compound  symmetry  case  functional  remark  result
Rb2HgSnTe4  C2/c  -  ML-HSE  -  predicted band gap 1.17 eV
Hf–Nb–Ta–O glass (14.4 at.% Hf, 10.7 at.% Nb, 5.5 at.% Ta and 69.4 at.% O)  -  -  ML-r²SCAN  a learned potential made the glass  static dielectric constant 19.5
Ga2Ge2O7  C2/m  (0 1 0) surface plane, from the bulk band edges  ML-r²SCAN  -  IP 8.31 eV
Ti8Ta17W7  Fm-3m  -  ML-r²SCAN  -  predicted band gap 0.00 eV
RbNa2AsS4  I-42m  (100) surface  ML-r²SCAN  -  IP 6.08 eV
Ti5In14SbAs7P7  P-4m2  -  ML-r²SCAN  -  enthalpy of formation -0.44 eV atom⁻¹
cuprite Cu2O (110) covered by monoclinic Al2Ge2O7 (110)  -  -  ML-r2SCAN+rVV10 with HSE06 band edges  -  VBO (film relative to the substrate) -3.24 eV
BaZn2(SmO3)2  P212121  -  ML-r²SCAN  -  conduction-band effective mass 0.70 mₑ